Surrogate-model predictions

Formula, Symmetry, Case, Functional, Result
hexagonal BN, -, nearest-neighbour configuration of Ga occupying one B site and the N monovacancy, ML-estimated HSE06, binding energy (positive if they attract) (between neutral defects) 3.39 eV
HfZrO4, Pc, "substitutional Re on the Hf sublattice paired with Si substituting for O, an ordered alloy", estimated HSE06, binding energy (positive if they attract) (Re_Hf(+1) + Si_O(-1) → Re_Hf–Si_O(0)) 2.03 eV
zinc-blende SiGe, F-43m, "first-neighbour pair formed by In on the Si sublattice and a single H interstitial, an ordered alloy", ML-predicted HSE06, "binding energy, neutral complex from neutral partners 1.46 eV"
zinc-blende BAs, -, "extra, interstitial chlorine atom beside silicon at a boron site", estimated HSE06, "complex binding energy, Si_B(+1) + Cl_i(-1) → Si_B–Cl_i(0) 0.72 eV"
InGaZnO4, P2/m, "complex of the Be_Ga substitutional defect and the N-on-O substitution at nearest-neighbour separation, an ordered alloy", surrogate HSE06, binding energy for all-neutral constituents 0.53 eV
4H-SiC, -, interstitial Cl and a vacancy left by a missing Si atom side by side, estimated HSE06, binding energy (positive if they attract) (v_Si(-1) + Cl_i(-1) → v_Si–Cl_i(-2)) 4.14 eV
alpha-SnO, -, P on O's site next to Si on Sn's site, surrogate HSE06, reaction energy gain for P_O(-1) + Si_Sn(0) + h⁺ → P_O–Si_Sn(0) 0.6 eV
hexagonal La2O3, P-3m1, silicon substituting for lanthanum paired with titanium substituting for lanthanum, estimated HSE06, "complex binding energy, Si_La(+1) + Ti_La(0) → Si_La–Ti_La(+1) 0.3 eV"
zircon-type ZrSiO4, -, single Na interstitial paired with the Sn-on-Si substitution at nearest-neighbour distance, surrogate HSE06, binding energy (positive if they attract) (between neutral defects) 1.01 eV
rhombohedral LaAlO3, R-3c, Ga-on-La substitution adjacent to the Be-on-La substitution, surrogate HSE06, "binding energy, neutral complex from neutral partners 0.46 eV"
monoclinic HfO2, -, "complex of fluorine substituting for oxygen and an extra, interstitial lithium atom", ML-estimated HSE06, binding energy evaluated at the host's own trapped hole's level -0.19 eV
monoclinic ZrO2, -, Li replacing a Zr atom paired with Sc substituting for Zr, ML-predicted HSE06, pair binding energy at total charge -1 0.48 eV
alpha-quartz GeO2, P3121, Cl on O's site next to a vacancy of O, ML-HSE06, "complex binding energy, Cl_O(+1) + v_O(+2) → Cl_O–v_O(+3) -0.75 eV"
sapphire (Al2O3), -, nearest-neighbor pair of substitutional Y on the Al sublattice and Ba substituting for Al, estimated HSE06, pair binding energy for a Fermi level at the valence band's top 0.11 eV
bixbyite In2O3, Ia-3, complex of a calcium atom occupying an indium site and phosphorus substituting for indium, ML-predicted HSE06, pair binding energy at total charge +1 1.19 eV
β-Ga2O3, -, Ca_Ga-Mg_Ga pair, ML-predicted HSE06, binding energy of the complex formed via Ca_Ga(-1) + Mg_Ga(-1) → Ca_Ga–Mg_Ga(-2) -0.47 eV